Read every value below as a machine-learned estimate of what the stated method would give, not as a calculation or measurement. Some random noise has been added.

With the estimated HSE06 functional, the defect-pair binding energy (all species neutral, positive for attraction) for Au on a host lattice site and an interstitial Nb atom in adjacent positions in the diamond lattice works out to 5.32 eV.
Next is interstitial Hf and the Sc interstitial on neighbouring sites in zinc-blende AlAs, where estimated HSE06 puts the neutral-pair binding energy at 0.7 eV.
For the neutral-state binding energy of tetragonal SrTiO3 with the Hf_i defect sitting right next to Ga at a site normally held by Ti, estimated HSE06 yields 3.6 eV.
The short answer is that the estimated HSE06 neutral-state binding energy for a single O atom replacing As adjacent to an interstitial N atom in zinc-blende BAs is 3.6 eV.
If you need the pair dissociation energy (energy needed to split the neutral pair into isolated neutral defects) for zinc-blende ZnTe with substitutional P on the Te site sitting right next to Na substituting for Zn, estimated HSE06 gives 0.4 eV.
Estimated HSE06 pairing energy (isolated neutral defects minus neutral pair, positive if bound) for Pt at an interstitial site as a nearest neighbour of an extra Ta atom between lattice sites in hexagonal La2O3: about 1.75 eV.
The binding energy (drop in energy from two distant neutral defects to one neutral pair) for the nearest-neighbour configuration of Cl at an interstitial site and substitutional Bi on the O site in cuprite Cu2O, according to estimated HSE06, is 0.31 eV.
In the estimated HSE06 description of an interstitial Hf atom next to Ca on the Zr sublattice in Hf0.5Zr0.5O2 in hafnia's polar orthorhombic form, with Hf and Zr in alternate (001) planes, the binding energy (neutral pair relative to its separate neutral parts, positive if bound) is about 6.6 eV.
Going by estimated HSE06, the pair dissociation energy (energy needed to split the neutral pair into isolated neutral defects) for Zn substituting for Al as a nearest neighbour of Si at a site normally held by O in LaAlO3 should be 1.7 eV.
System: wurtzite AlN containing one Ag atom in an interstitial position and substitutional As on the N site as nearest neighbours; functional: estimated HSE06; neutral complex binding energy: about 1.2 eV.
Density functional theory with estimated HSE06 puts the binding energy (neutral pair relative to its separate neutral parts, positive if bound) for an empty Ga lattice site paired with one Fe atom in an interstitial position at nearest-neighbour distance in zinc-blende GaAs at 4.1 eV.
Method: estimated HSE06; property: pair binding energy (energy of the isolated neutral defects minus that of the neutral pair); structure: the N_i defect next to the Sc_Zr substitutional defect in ZrO2; value: about 1.6 eV.
